Learned estimates of DFT results for materials that may not exist (not simulated directly)

We ran ML-r²SCAN on a learned potential's paths on oxygen interstitial migration in orthorhombic Ba3O21Sn4Sr6Ti2 in #68 (path: the easiest) and found that its activation energy for migration is 1.20 eV.